Estimates only: a machine-learned model predicted what each named method would give, and no value below is a calculation or measurement. Some random noise has been added.

With ML-predicted HSE06, the pairing energy (isolated neutral defects minus neutral pair, positive if bound) for interstitial Cr immediately neighbouring Sc substituting for Cu in Cu2O (Pn-3m) is about 1.3 eV.
What does ML-predicted HSE06 give for the pair binding strength (energy by which the neutral pair lies below its separate neutral constituents) of a pair of adjacent defects in Si3N4 (P63/m) comprising Se substituting for N and substitutional Te on the N site? about 0.51 eV.
This section concerns C substituting for O adjacent to interstitial Ti in rutile GeO2, whose neutral binding energy (referenced to the two isolated neutral defects, positive if pairing is favoured) in ML-predicted HSE06 is 4.01 eV.
The ML-predicted HSE06 result for the binding energy (separated minus paired, all defects neutral) of N on the S sublattice as a nearest neighbour of a single As atom replacing Mo in bulk 2H-MoS2 is about -0.1 eV.
Within ML-predicted HSE06, the association energy (energy released on pairing, with all species neutral) for a single Sb atom replacing C adjacent to a single F atom replacing C in SiC (P63mc) comes to 1.8 eV.
The ML-predicted HSE06 functional places the defect-defect binding energy for an interstitial Cr atom and the Bi_Cd substitutional defect on neighbouring sites in zinc-blende CdTe (remark: all defects neutral) at about 1.2 eV.
